ML estimates (not calculations)

[ML-DFT (r2SCAN)] tetragonal Zr2ZnGa2 [P4/nmm, no. 129]: minimum plasma frequency = 2.62 eV
[ML-DFT (r2SCAN)] hexagonal Ce3In3AlGe2 [P-62m, no. 189]: minimum plasma frequency = 1.40 eV
[ML-DFT (r2SCAN)] Fe9NiSb6Pt3 [P4/mbm]: minimum plasma frequency = 2.63 eV
[ML-DFT (r2SCAN)] tetragonal W2CrIr9 [P4/mmm, no. 123]: minimum plasma frequency = 4.22 eV
[ML-DFT (r2SCAN)] hexagonal ErTi2Fe9NiPt [P-6m2, no. 187]: minimum plasma frequency = 2.63 eV
[ML-DFT (r2SCAN)] CaCo2Sb2 [P4/nmm]: minimum plasma frequency = 2.09 eV
[ML-DFT (r2SCAN)] orthorhombic AlZnGa [Cmmm, no. 65]: minimum plasma frequency = 9.06 eV
[ML-DFT (r2SCAN)] TaRhSe2 [P4/mmm]: minimum plasma frequency = 1.29 eV
[ML-DFT (r2SCAN)] Ca3Pd2Zn4 [C2/m]: minimum plasma frequency = 3.92 eV
[ML-DFT (r2SCAN)] tetragonal Y2FeRu4Si3 [P-4m2, no. 115]: minimum plasma frequency = 1.56 eV
[ML-DFT (r2SCAN)] Ba3Pt4Au11 [P-62m]: minimum plasma frequency = 2.91 eV
[ML-DFT (r2SCAN)] monoclinic Ti10Al5Ga9Fe2Co4 [C2, no. 5]: minimum plasma frequency = 0.86 eV